Estimates for ideal, clean interfaces

| Crystal | Functional | Remark | W_sep [J/m^2] |
|---|---|---|---|
| Au(100)/Os(10-11) junction | estimated r2SCAN+rVV10 | - | 3.61 |
| Zr3Te(110)/YAg(100) junction | estimated r2SCAN+rVV10 | - | 2.69 |
| LaPt2(100)/CuSbS2(001) junction | estimated r2SCAN+rVV10 | this method failed a lab check: work of separation | 2.27 |
| C2/m TiO(20-1) on P4/nmm PbClF(001) | estimated r2SCAN+rVV10 | this method failed a lab check: work of separation | 0.74 |
| TiSi2(001) (Fddd)/tetragonal MoO2(101) junction | estimated r2SCAN+rVV10 | - | 2.78 |
| CuSe2(101)/RuO2(110) junction | estimated r2SCAN+rVV10 | - | 0.96 |
| Ti2Se(100)/tetragonal MoO2(001) junction | estimated r2SCAN+rVV10 | - | 3.24 |
| I-42d CuBSe2(103) on Cmcm CaPtO3(001) | estimated r2SCAN+rVV10 | - | 1.09 |
| P6/mmm LaZn5(10-10) on Immm Ti3B4(001) | estimated r2SCAN+rVV10 | - | 2.92 |
| Ag(111)/Ta2N(0001) junction | estimated r2SCAN+rVV10 | - | 3.24 |
| SrHg(110)/Pb3O4(100) junction | estimated r2SCAN+rVV10 | this method failed a lab check: work of separation | 1.95 |
| Ti6O(0001)/PrB6(111) junction | estimated r2SCAN+rVV10 | - | 3.79 |
| Sb(0001)/SrAgP(0001) junction | estimated r2SCAN+rVV10 | this method failed a lab check: work of separation | 0.77 |
| β-W(100)/Pb(100) junction | estimated r2SCAN+rVV10 | - | 2.66 |
| HoRh(100)/Co2FeAl(111) junction | estimated r2SCAN+rVV10 | - | 4.57 |
| V2AlC(0001)/GdNbO4(110) junction | estimated r2SCAN+rVV10 | this method failed a lab check: work of separation | 2.06 |
| Ca3Ti2O7(110)/Cr2O3(01-12) junction | estimated r2SCAN+rVV10 | - | 1.9 |
| Pm-3m Ni3Ge(100) on Fd-3m LaNi2(110) | estimated r2SCAN+rVV10 | - | 3.89 |
| Fm-3m HfC(100) on P63/mmc Mg(0001) | estimated r2SCAN+rVV10 | - | 1.52 |
| Zr(0001)/Zr2Si(001) junction | estimated r2SCAN+rVV10 | - | 3.55 |
| Hf3Al3C5(0001)/Na2HgO2(001) junction | estimated r2SCAN+rVV10 | this method failed a lab check: work of separation | 2.81 |
| LaGa2(10-11)/FePd(001) junction | estimated r2SCAN+rVV10 | - | 2.88 |
| Al3Sc(111)–TiN(110) interface | estimated r2SCAN+rVV10 | this method has passed no lab check, and failed one on pairs that react | 2.71 |
| AlN(10-10)/LaCuOS(101) junction | estimated r2SCAN+rVV10 | - | 1.34 |